Machine-learning estimates, not calculations

Calculations on C$_{\mathrm{Hf}}$-Ni$_{\mathrm{i}}$ in HfO$_{2}$ (hafnia) (space group Pca2$_{1}$) with surrogate HSE (remark: shallow levels aren't counted) yield a trap depth E$_{c}$ − E$_{t}$ (−4/−5) of 0.51 eV.

With ML-estimated HSE, we obtain for B on Si's site next to interstitial Cl in 4H-SiC (space group P63mc) (remark: shallow levels aren't counted) a donor ionization energy (+1/0) of 3.11 eV.